Estimated by a model fitted to DFT

With surrogate HSE06, we obtain for Be substituting for Hf immediately neighbouring S at a site normally held by O in monoclinic HfO2 a pair binding energy at total charge +4 of 5.68 eV.

Calculations on Li at an interstitial site and substitutional P on the C site side by side in 4H-SiC in P63mc with surrogate HSE06 (remark: shallow levels aren't counted) yield a location of ε(+2/0) above the valence band edge of 2.51 eV.

Calculations on the nearest-neighbour configuration of a single N atom replacing Ga and one F atom in an interstitial position in alpha-GaN with surrogate HSE06 yield a binding energy (positive if they attract) (between neutral defects) of 2.9 eV.

Calculations on Ga on the N site next to La on the Al site in wurtzite AlN in P63mc with ML-HSE06 (remark: shallow levels aren't counted) yield a transition level above valence band (+3/+2) of 1.07 eV.

Calculations on F on the O sublattice next to the Fe_Hf substitutional defect in Hf0.5Zr0.5O2 in hafnia's polar orthorhombic form, with Hf and Zr in alternate (001) planes with ML-estimated HSE06 (remark: shallow levels aren't counted) yield a +1/0 thermodynamic level (from VBM) of 0.86 eV.

With estimated HSE06, we obtain for an extra Li atom between lattice sites paired with one Li atom in an interstitial position at nearest-neighbour distance in silicon (remark: shallow levels aren't counted) a thermodynamic +2/0 level above the valence band of 0.96 eV.

Calculations on the O_N-Na_i complex in h-BN in P63/mmc with ML-predicted HSE06 (remark: shallow levels aren't counted) yield a transition level above valence band (0/-1) of 5.49 eV.

Calculations on Sr on Si's site next to a vacancy of Si in sinoite (Si2N2O) with estimated HSE06 (remark: shallow levels aren't counted) yield a ε(-1/-2) above the valence band maximum of 3.11 eV.

Calculations on a complex of C in place of one O atom and Sn at an Al site in α-Al2O3 with ML-HSE06 yield a stabilization energy of the pair in C_O(0) + Sn_Al(+1) → C_O–Sn_Al(+1) of 0.84 eV.

Calculations on a Na atom occupying an Y site paired with a N atom at an interstitial site in cubic Y2O3 in Ia-3 with ML-predicted HSE06 (remark: shallow levels aren't counted) yield a thermodynamic 0/-1 level above the valence band of 2.52 eV.

With estimated HSE06, we obtain for the Ga_W-Nb_W pair in bulk 2H-WSe2 a charge-conserving binding energy for Ga_W(-1) + Nb_W(-1) → Ga_W–Nb_W(-2) of -0.47 eV.

With ML-HSE06, we obtain for vanadium interstitial migration in cubic C (carbon) in Fd-3m, #227 (diamond-cubic, +3 charge state) a migration barrier of 2.57 eV.

With ML-HSE06, we obtain for the P_Zr-F_i complex in m-ZrO2 (remark: shallow levels aren't counted) a -2/-4 level relative to the VBM of 5.11 eV.